Surrogate-model predictions

formula; functional; remark; work of separation [J/m²]
triclinic Te₃SeO₈(001)/wurtzite-stannite Cu₂HgSiS₄(110) junction; ML-r2SCAN+rVV10; -; 0.2
Cmcm SrSn(010) on P63mc Ru7B3(10-10); ML-r2SCAN+rVV10; -; 2.37
tetragonal Ta₂Ni(110)/monoclinic Al₂O₃(100) junction; ML-r2SCAN+rVV10; this method failed a lab check: work of separation; 1.34
R3m BaTiO3(11-20) on I-42d ZnCN2(110); ML-r2SCAN+rVV10; -; 0.83
pyrochlore Bi₂Ir₂O₇(100)/cubic YbHg(100) junction; ML-r2SCAN+rVV10; -; 3.74
orthorhombic Ca₂Ge(011)/tetragonal MgF₂(100) junction; ML-r2SCAN+rVV10; -; 0.58
orthorhombic HfSi₂(010)/tetragonal Mo₂N(100) junction; ML-r2SCAN+rVV10; -; 3.58
face-centered cubic Pb(100)/tetragonal Zr₅Te₄(100) junction; ML-r2SCAN+rVV10; -; 0.83
I-42d SiO2(110) on R-3c GaF3(01-12); ML-r2SCAN+rVV10; -; 2.67
I41/a CaZnF4(001) on Pm-3m KMgH3(110); ML-r2SCAN+rVV10; -; 1.07
Li(110) on WB(112) (α-MoB structure); ML-r2SCAN+rVV10; this method has passed no lab check, and failed one on pairs that react; 2.4
hexagonal Mo₂GaC(0001)/orthorhombic SrSn(111) junction; ML-r2SCAN+rVV10; -; 2.61
Pm-3m ZrRh3(111) on Pnma BaCO3(001); ML-r2SCAN+rVV10; this method failed a lab check: work of separation; 0.69
P213 RhSi(111) on Fm-3m Co(111); ML-r2SCAN+rVV10; -; 3.72
cubic Ca(100)/P-Ti₃AlC(100) junction; ML-r2SCAN+rVV10; -; 1.55
orthorhombic LiC(112)/tetragonal BiOBr(001) junction; ML-r2SCAN+rVV10; -; 0.35